Estimated by a model fitted to DFT

Task: estimate the estimated HSE06 hybrid DFT result for the zirconium–iodine complex (Zr_Hf–I_O) in monoclinic hafnium dioxide (remark: shallow levels aren't counted).
Answer: transition level above valence band (+7/+5) 0.24 eV

Task: estimate the ML-estimated HSE06 hybrid DFT result for Ti on Si's site next to interstitial Cr in 4H-SiC (P63mc) (remark: shallow levels aren't counted).
Answer: transition level above valence band (+1/0) 2.04 eV